Formula; Space group; Case; Method; Remark; Result
Au; -; dilute Ti solute; ML-DFT (r2SCAN); -; impurity solution energy relative to its pure element -1.2 eV
Ir1 La3 Pt2; #12; -; ML-DFT (r2SCAN); -; formation energy per atom -1.1 eV per atom
Gd2 Ir2 O13 Se3; #14; -; ML-r2SCAN, quasi-harmonic to first order; -; direction-averaged linear expansion coefficient αL(300 K) computed with the r2SCAN functional 6 ppm/K
a-Nb0.41Zr0.37Bi0.22O2.1; -; -; ML-DFT (r2SCAN); a learned potential made the glass; εs 25
Ga1 H6 Li1 Mg1; #150; -; ML-DFT (r2SCAN); -; modulus of rigidity (G) 31 GPa
amorphous In54Sn29Ge13Al4 oxide; -; -; ML-r2SCAN+rVV10; a learned potential made the glass; ΔEf -1.8 eV per atom
SrAcRu2O6; Pmn21; (210) surface; ML-DFT (r2SCAN); -; surface energy σ 1.4 J/m^2
1L SnSe supported on Mo(110); -; -; ML-r2SCAN+rVV10; -; rigid work of separation 3.8 J/m^2
a-Ca0.64Ba0.23La0.13O1.06; -; -; ML-r2SCAN+rVV10; a learned potential made the glass; modulus of elasticity 56 GPa
Cu1 Ge4 Zr2; #63; -; ML-DFT (r2SCAN); -; free-carrier plasma frequency 3.3 eV
Ge14 O13 Te4 Y4; #166; temperature: 300; ML-DFT (r2SCAN); -; isotopically pure average lattice thermal conductivity at 300 K (r2SCAN, BTE) 3 W/(m·K)
Mn1 Pd6 Pt1; #225; -; ML-DFT (r2SCAN); -; predicted band gap Eg 0.0 eV
Ir(111)/Y-terminated YB2(0001) (aluminium diboride structure); -; -; ML-r2SCAN+rVV10; this method failed a lab check; reversible work per unit area to separate the interface into two free surfaces 4.7 J/m^2
K3Mg4Al4(AgO)F24·H2O; #1; -; ML-GW (G0W0@HSE06); -; predicted band gap Eg 6.3 eV
Li4Ho3ScTe8; P3m1; As on Te's site; ML-r2SCAN+rVV10 with HSE06 band edges; "further charges may be stable; 4f levels left out"; (−/0) level relative to the valence band maximum 0.0 eV
Hf1 N4 Nb5 (11-2); #12; -; ML-DFT (r2SCAN); -; work function 3.4 eV
Ni1 O6 Pt1 Rh1; #163; -; ML-DFT (r2SCAN); -; predicted band gap Eg 0.0 eV
Bi2 Ga6 Ge2 S5 Se15; #1; O interstitial; an ML model of the study of a defect (r2SCAN+rVV10, against HSE06's band edges); further charges may be stable; defect formation energy for a midgap Fermi level, minimized over the allowed atomic chemical potentials 1.2 eV
Co17 In6 Zn9; #225; -; ML-DFT (r2SCAN); -; bulk modulus B 128 GPa
Bi4 O19 Re6; #197; -; ML-r2SCAN, quasi-harmonic to first order; -; direction-averaged linear expansion coefficient αL(300 K) computed with the r2SCAN functional 6 ppm/K
O4 Si1 Zn2; #36; neutral missing Zn atom, zinc chemical potential at its upper limit; ML-DFT (r2SCAN); -; formation enthalpy 6.3 eV
amorphous Ti0.61Y0.27C0.12 alloy; -; -; ML-DFT (r2SCAN); "a learned potential made the glass; the modulus is about 15% above a fully relaxed glass's"; modulus of elasticity 70 GPa
amorphous Ti58Si42 oxynitride with 39% N; -; -; ML-DFT (r2SCAN); a learned potential made the glass; predicted Eg including tail states 1.9 eV
amorphous SiO2/HfO2 with a dipole layer of In oxide (3.6×10¹⁴ cations/cm²); -; -; ML-DFT (r2SCAN); "a learned potential made the glass; this method failed a lab check; the HfO2 is largely crystalline"; change in threshold voltage -0.17 V
interface of SrTiO3 with SrSnO3, pseudomorphic on AgNbO3(001); -; -; an ML model of a dielectric-dependent hybrid + SOC; this method failed a lab check; ΔEc (SrSnO3 relative to SrTiO3) 0.2 eV
Re2OsC; P63/mmc; (0001) surface; ML-RPBE; -; ΔE_H (RPBE) -0.6 eV
Ba2 Bi1 S6 Ta1; #12; interstitial S; an ML model of the study of a defect (r2SCAN+rVV10, against HSE06's band edges); further charges may be stable; defect formation energy for a midgap Fermi level, minimized over the allowed atomic chemical potentials 0.9 eV
Lu3Ga5O12 garnet; -; -; ML-hybrid DFT (HSE06); -; predicted band gap Eg 5.3 eV
SrCaAgTe3; Cmcm; -; ML-r2SCAN+rVV10; -; bulk modulus B 35 GPa
Bi4 In2 S9; #165; Sn atom occupying a Bi lattice site; ML-r2SCAN+rVV10 with HSE06 band edges; further charges may be stable; (−/0) level relative to the valence band maximum 0.6 eV
interface of In0.1875Al0.3125Ga0.5As with In0.8125Al0.1875As0.6875Sb0.3125, pseudomorphic on In0.5625Al0.4375P(001); -; -; ML-HSE06 + SOC; this method failed a lab check; ΔEc (In0.8125Al0.1875As0.6875Sb0.3125 relative to In0.1875Al0.3125Ga0.5As) -0.4 eV
C12F9NO3; P-1; -; ML-r2SCAN+rVV10; -; me* 6 m0